Figure 3. Structure of LiBAu₃, whose ML-estimated Vickers hardness is 108 HV. Figure 3. Structure of ZrB₁₃, whose ML-estimated Vickers hardness is 2662 HV. Figure 3. Structure of CaNi, whose ML-estimated Vickers hardness is 224 HV.